These calculated values have been blurred a little, so none is exact

{"formula": "baddeleyite-type hafnium oxide", "case": "complex of Si substituting for Hf and Si substituting for Hf", "xc": "approximate HSE06", "binding energy Eb for neutral defects (isolated defects minus complex) [eV]": 1.01}
{"formula": "α-Al2O3", "sg": "R-3c", "case": "C on O's site next to Si on Al's site", "xc": "approximate HSE06", "binding energy Eb for (C_O–Si_Al)^-1 from C_O^-2 + Si_Al^+1 (isolated defects minus complex) [eV]": 2.46}
{"formula": "4H-SiC", "sg": "P63mc", "case": "As on Si's site next to P on C's site", "xc": "approximate HSE06", "remark": "As_Si–P_C(+2) can rearrange into a lower defect", "binding energy Eb for Fermi energy at mid-gap (isolated defects minus complex) [eV]": -0.5}
{"formula": "baddeleyite (zirconia)", "case": "complex of F substituting for O and a vacant Zr site", "xc": "approximate HSE06", "remark": "F_O–v_Zr can rearrange into a lower defect; v_Zr can rearrange into a lower defect", "binding energy Eb for Fermi energy at mid-gap (isolated defects minus complex) [eV]": 1.63}